Crystal & Symmetry & System & Functional & Remark & Result \\
\hline
AgGeTe & P-1 & - & ML-r2SCAN & - & energy of formation -0.01 eV/atom \\
BaSn$_2$P$_2$ & R$\bar{3}$m & point defect Ba$_{\mathrm{i}}$ & ML-r2SCAN with HSE06 band edges & further charges may be stable & transition level above valence band (+1/0) 0.36 eV \\